Estimates, from a fitted model

ML-estimated band gap [electron volts]
Lu₀.₉Dy₀.₁VO₄: 3.73
R-3c Cr₀.₇Pr₀.₃FeO₃: 1.48
Hg0.05Cd0.95I2: 3.27
BaCe₂V₂Se₄O₁₇: 2.45
CaMg₀.₉₇Zn₁.₀₃N₂: 2.48
Ge₄P₄Ru: 1.46
LaErSe₂.₁S₀.₉: 1.80
R-3m Mn₀.₈Co₀.₂Sb₂Te₄: 0.26
Sn₀.₅Ge₀.₅Se: 0.95
I-42d Ca(ErS₂)₂: 2.86
R-3 AgIn(AsS₃)₂: 1.98
Er(ScSe₂)₃: 1.19
Ca₅Ti₂N₆: 2.29
Li₀.₇Zn₀.₃Ge₁.₉Ga₀.₁N₃: 3.53
In₈Te₁₂.₃S₂.₇: 1.08
RbSnAsSe₅: 1.58
Tl2GeSe2.4Te0.6: 1.04
NaH2PS3: 4.02
R-3m NiO₀.₇₆F₀.₂₄: 3.75
Pna2₁ KInO₂: 3.49
Ni₀.₉₆Fe₀.₀₄O: 3.69
NdO₇P₂Tl₂: 4.14
PbS₀.₉₅O₀.₀₅: 0.49
Cu₀.₅GePb₁.₆₁Ba₀.₁₄O₄: 2.40